Machine-learning estimates, not calculations

Task: estimate the ML-predicted r2SCAN+rVV10 result for R-3m B6As(10-11) on Fm-3m RbH(110).
Answer: work of separation (WoS) 1.25 J/m^2

Q: What does ML-predicted r2SCAN+rVV10 give for the AuSn(101̄1)/RbCaF₃(100) interface (remark: this method failed a lab check: work of separation)?
A: The work of separation (WoS) is 0.45 J/m^2.

Task: estimate the ML-predicted r2SCAN+rVV10 result for the Cr₂AlC(0001)/SiO₂(001) (P4₁2₁2) interface (remark: this method failed a lab check: work of separation).
Answer: work of separation (WoS) 2.51 J/m^2

Task: estimate the ML-predicted r2SCAN+rVV10 result for the NdB₆(111)/orthorhombic BaTiO₃(010) interface (remark: this method failed a lab check: work of separation).
Answer: work of separation (WoS) 1.16 J/m^2